Machine-learning estimates, not calculations

ML-HSE06 gives C on O's site next to S on O's site in α-Al2O3 (R-3c) a binding energy (positive if they attract) (C_O(-2) + S_O(0) → C_O–S_O(-2)) of 0.71 eV.
ML-predicted HSE06 gives B on Hf's site next to Zr on Hf's site in HfO2 (Pca21) a binding energy (positive if they attract) (B_Hf(-1) + Zr_Hf(0) → B_Hf–Zr_Hf(-1)) of 0.1 eV.